Machine-learning estimates, not calculations

Calculations on a complex of Y replacing a Mg atom and an O interstitial in rock-salt MgO with ML-estimated HSE06 yield a binding energy (positive if they attract) (Y_Mg(+1) + O_i(+1) → Y_Mg–O_i(+2)) of -0.37 eV. Calculations on Lu substituting for Hf next to Ti substituting for Hf in ferroelectric orthorhombic HfO2 with estimated HSE06 yield a fixed-charge binding energy for Lu_Hf(-1) + Ti_Hf(-2) → Lu_Hf–Ti_Hf(-3) of -0.26 eV. Calculations on In substituting for Y paired with one Ca atom in place of a host Y atom at nearest-neighbour distance in bixbyite Y2O3 with surrogate HSE06 yield a pair binding energy (Ca_Y(-1) + In_Y(-1) → Ca_Y–In_Y(-2)) of -0.16 eV. With ML-HSE06, we obtain for the Ti-on-B substitution with Sc substituting for B as its nearest neighbour in h-BN (space group P63/mmc) a binding energy (positive if they attract) (Sc_B(0) + Ti_B(-1) → Sc_B–Ti_B(-1)) of 0.88 eV. Calculations on Hf substituting for C immediately neighbouring Pd at a site normally held by C in 3C-SiC with ML-HSE06 yield a Fermi-level-dependent binding energy at the valence band's top of -0.17 eV. Calculations on the first-neighbour pair formed by the Fe-on-Sn substitution and substitutional Y on the Sn site in tetragonal rutile SnO2 with estimated HSE06 yield a binding energy (positive if they attract) (Fe_Sn(+1) + Y_Sn(0) → Fe_Sn–Y_Sn(+1)) of 0.85 eV. Calculations on Li occupying one Be site as a nearest neighbour of the Fe_Be substitutional defect in wurtzite BeO (space group P63mc) with ML-estimated HSE06 yield a binding energy with the Fermi level at mid-gap of 0.12 eV. Calculations on As at a B site next to substitutional Nb on the B sublattice in zinc-blende BAs with ML-HSE06 yield a binding energy with pair and constituents neutral of 0.43 eV. With estimated HSE06, we obtain for a complex of Te replacing an O atom and Zr on the Si site in α-quartz SiO2 a binding energy, neutral complex from neutral partners of 0.49 eV. With ML-HSE06, we obtain for the Bi_Si-Cu_i pair in diamond cubic Si (space group Fd-3m) a binding energy associated with Bi_Si(0) + Cu_i(0) → Bi_Si–Cu_i(0) of 0.31 eV. With ML-predicted HSE06, we obtain for rhenium in place of one indium atom paired with an extra, interstitial oxygen atom in crystalline InGaZnO4, with Ga and Zn ordered in rows a binding energy (positive if they attract) (Re_In(+2) + O_i(0) → Re_In–O_i(+2)) of 1.06 eV. Calculations on interstitial C next to interstitial Ga in wurtzite GaN with ML-predicted HSE06 yield a complex binding energy, C_i(-1) + Ga_i(+1) → C_i–Ga_i(0) of 2.55 eV. Calculations on N on O's site next to Si on O's site in HfZrO4 (space group Pc) (an ordered alloy) with ML-HSE06 yield a binding energy (attraction positive) for N_O(-1) + Si_O(+6) → N_O–Si_O(+5) of 2.63 eV. Calculations on the Mn_Al-Ni_i pair in wurtzite AlN (space group P63mc) with ML-HSE06 yield a binding energy (attraction positive) for Mn_Al(+1) + Ni_i(+1) → Mn_Al–Ni_i(+2) of 0.43 eV. Calculations on the Na_Ga-H_i complex in β-Ga2O3 with estimated HSE06 yield a binding energy of the neutral pair of 4.17 eV. With ML-predicted HSE06, we obtain for a Li_i interstitial beside interstitial chromium in rutile TiO2 a binding energy (positive if they attract) (Cr_i(+2) + Li_i(+1) → Cr_i–Li_i(+3)) of 0.09 eV. With ML-estimated HSE06, we obtain for B on Al's site next to Cl on O's site in α-Al2O3 an energy gain upon B_Al(-2) + Cl_O(-1) → B_Al–Cl_O(-3) of 2.48 eV. With estimated HSE06, we obtain for the Mg-on-Zn substitution as a nearest neighbour of interstitial Ni in wurtzite ZnO a binding energy evaluated at the conduction band's bottom of 0.03 eV. Calculations on the nearest-neighbour configuration of one Sc atom in place of a host C atom and Ge on the C sublattice in diamond with estimated HSE06 yield a binding energy (positive if they attract) (Ge_C(0) + Sc_C(+1) → Ge_C–Sc_C(+1)) of 1.98 eV. Calculations on the Cd_Ga-Li_i complex in zinc-blende GaP with estimated HSE06 yield a binding energy, neutral complex from neutral partners of 2.76 eV. With ML-predicted HSE06, we obtain for Be on the Ge sublattice immediately neighbouring interstitial H in diamond-cubic Ge a binding energy at E_F = the conduction band's bottom of 0.52 eV. Calculations on Ga occupying one Sb site with Cu at an interstitial site as its nearest neighbour in GaSb-I with ML-estimated HSE06 yield a binding energy (positive if they attract) (Ga_Sb(-2) + Cu_i(+1) → Ga_Sb–Cu_i(-1)) of 0.79 eV. With ML-HSE06, we obtain for substitutional phosphorus on the zirconium sublattice paired with titanium replacing a zirconium atom in monoclinic ZrO2 a charge-neutral pair binding energy of 1.13 eV. Calculations on Ga on Si's site next to Y on Si's site in β-Si3N4 (space group P63/m) with ML-estimated HSE06 yield a defect-pair binding energy for Ga_Si(0) + Y_Si(0) → Ga_Si–Y_Si(0) of 0.5 eV.